# Machine-learning estimates for materials that may not exist (not first-principles results)

According to ML-HSE, Sr2HgTiV2O10 in P-1 has an estimated band gap of 3.84 eV.
At the ML model of a dielectric-dependent hybrid + SOC level, Ba0.5Pb0.5SnO3/KTaO3 on KNb0.5Sb0.5O3(001) (remark: this method failed a lab check) shows an electron barrier from the first layer into the second of 0.28 eV.
At the ML-HSE level, the (11-2) surface of LiCrGe2O6 in P21/c (from the bulk band edges) shows an ionization potential of 8.18 eV.
According to ML-r²SCAN+rVV10, monolayer ZrS3 on Pd(100) has a unrelaxed work of separation of 2.33 J/m².
According to ML-r²SCAN, a Bi2CdO4(0 1 1) slab in P2_1/c has a surface energy of 0.44 J/m².
According to ML-r²SCAN+rVV10, CsIr28Te4 in P4/mmm has a bulk modulus of 109 GPa.
According to ML-r²SCAN+rVV10, Cmc21 ZrGeTe4(010) on P21 HfZrO4(10-2) [ferroelectric hafnia (210)] (remark: this method failed a lab check) has a work of separation of 0.42 J/m².
At the ML-GGA-PBEsol level, ZrNb5N5 in C2/m shows a shear modulus of 154 GPa.
At the ML-r²SCAN level, Sc4FeAl3 in P4/mmm shows a plasma frequency of 3.33 eV.
At the ML-r²SCAN+rVV10 level, an InN2(1 3 0) slab in Cmcm shows a work function of 3.90 eV.
At the ML-r²SCAN level, VIr on amorphous HfO2 with 4.5 O/nm² between them (remark: a learned potential made the glass; this method failed a lab check) shows an effective work function of 4.60 eV.
According to ML-r²SCAN+rVV10, LaPO4(001) covered by Fe(110) (remark: this method failed a lab check) has a work of separation of 1.05 J/m².